Machine-learning estimates, not calculations

At the ML-predicted r²SCAN+rVV10 level, Sb2TeSe2 (0001) on a NiBr2 (0001) substrate shows a work of separation of 0.24 J m-2. According to ML-predicted r²SCAN+rVV10, Ag2GeS3 (100) on a SrZrN2 (10-14) substrate has a work of separation of 0.87 J m-2. At the ML-predicted r²SCAN+rVV10 level, cubic La (111) on a body-centered cubic W (111) substrate shows a work of separation of 3.54 J m-2. At the ML-predicted r²SCAN+rVV10 level, P63/mcm Y5Si3(10-10) on Pm-3m YAg(110) shows a work of separation of 2.43 J m-2. At the ML-predicted r²SCAN+rVV10 level, I-4 ZnAl2Se4(100) on P63mc GaN(11-20) shows a work of separation of 0.47 J m-2. According to ML-predicted r²SCAN+rVV10, CeO2 (111) on a tetragonal PbTiO3 (100) substrate has a work of separation of 1.32 J m-2. According to ML-predicted r²SCAN+rVV10, Fddd TiGe2(010) on P41212 SiO2(101) (remark: this method failed a lab check: work of separation) has a work of separation of 2.15 J m-2. According to ML-predicted r²SCAN+rVV10, AlB2 (10-12) on a cubic HfO2 (111) substrate (remark: this method failed a lab check: work of separation) has a work of separation of 1.13 J m-2. At the ML-predicted r²SCAN+rVV10 level, V (111) on a Nb2GaC (0001) substrate shows a work of separation of 4.6 J m-2. According to ML-predicted r²SCAN+rVV10, P6/mmm TaB2(10-11) on Fm-3m NaI(100) (remark: this method failed a lab check: work of separation) has a work of separation of 0.4 J m-2. At the ML-predicted r²SCAN+rVV10 level, Fm-3m BaF2(111) on P63mc ZnS(0001)B shows a work of separation of 0.36 J m-2. According to ML-predicted r²SCAN+rVV10, ZrC (100) on an IrSi (101) substrate has a work of separation of 2.91 J m-2. According to ML-predicted r²SCAN+rVV10, body-centered cubic W (111) on a BiO2 (111) substrate (remark: this method failed a lab check: work of separation) has a work of separation of 6.05 J m-2. According to ML-predicted r²SCAN+rVV10, NiSi (001) on a TaB (010) substrate has a work of separation of 4.51 J m-2. At the ML-predicted r²SCAN+rVV10 level, ScPt (110) on a Nb2Se3 (10-1) substrate shows a work of separation of 1.37 J m-2. At the ML-predicted r²SCAN+rVV10 level, Ru(0001) on WSi2(001) (molybdenum disilicide structure) (remark: this method has passed no lab check, and failed one on pairs that react) shows a work of separation of 4.63 J m-2. At the ML-predicted r²SCAN+rVV10 level, P-3m1 Er2O2Se(0001) on I41/amd GdVO4(100) shows a work of separation of 1 J m-2. According to ML-predicted r²SCAN+rVV10, Pnma LaScO3(100) on P63/mmc MoSe2(0001) has a work of separation of 0.45 J m-2. According to ML-predicted r²SCAN+rVV10, CaAl4O7 (100) on a BaSiO3 (001) substrate has a work of separation of 1.17 J m-2. According to ML-predicted r²SCAN+rVV10, NbAu2 (10-10) on a ZrRu (111) substrate has a work of separation of 4.49 J m-2. At the ML-predicted r²SCAN+rVV10 level, Fm-3m NiSi2(110) on Fm-3m Pt(111) shows a work of separation of 4.06 J m-2. At the ML-predicted r²SCAN+rVV10 level, Fm-3m ZrN(100) on F-43m CdS(110) (remark: this method failed a lab check: work of separation) shows a work of separation of 0.99 J m-2. According to ML-predicted r²SCAN+rVV10, CrB4 (101) on a Cu2ZnSnS4 (100) substrate (remark: this method failed a lab check: work of separation) has a work of separation of 1.8 J m-2. According to ML-predicted r²SCAN+rVV10, CaAg (001) on a HfSi2 (010) substrate has a work of separation of 2.06 J m-2.